Estimated by a model fitted to DFT

Task: estimate the ML-HSE06 result for the Ga_Ti-Ta_Sr pair in tetragonal SrTiO3.
Answer: pair binding energy at total charge +3 0.14 eV

Task: estimate the surrogate HSE06 result for Re substituting for Hf adjacent to a single W atom replacing Hf in monoclinic HfO2.
Answer: defect-pair binding energy for Re_Hf(+1) + W_Hf(+2) → Re_Hf–W_Hf(+3) -0.27 eV

Task: estimate the estimated HSE06 result for a complex of hafnium substituting for aluminum and interstitial carbon in alpha-Al2O3 (R-3c).
Answer: energy released by the reaction Hf_Al(+1) + C_i(+4) → Hf_Al–C_i(+5) -1.67 eV

Task: estimate the ML-HSE06 result for a vacant nitrogen site beside manganese substituting for aluminum in wurtzite AlN.
Answer: pair binding energy (Mn_Al(+1) + v_N(+2) → Mn_Al–v_N(+3)) 0.35 eV